- Na12V8Cr3O29 [P-1], (010) surface: ML-r2SCAN+U ionization energy 3.26 eV
- Al2Fe5 (001) [#10]: ML-r²SCAN adsorption energy of CO by r2SCAN -1.45 eV
- Ga4Sb3P [P-43m], (211) surface, from the bulk band edges: ML-r2SCAN+rVV10 ionization energy 4.65 eV
- Pd2BaGe2 (101) [#129]: ML-r²SCAN work function 2.47 eV
- Ga3AsTe2S [#8]: ML-r2SCAN and r2SCAN+rVV10 static dielectric constant 12.4
- MnGa2Ir [I4]: ML-r²SCAN mean linear thermal expansion at 300 K 12.5 ppm/K
- NdAtO5 [#15]: ML-HSE static dielectric constant 15.4
- Ti5Mn3Sr7BaO24 [#8]: ML-r2SCAN+U and HSE06 static dielectric constant 85